compound; functional; remark; Young's modulus [GPa]
amorphous Se73Zn20Sb7 oxide; ML-r2SCAN+rVV10; a learned potential made the glass; 41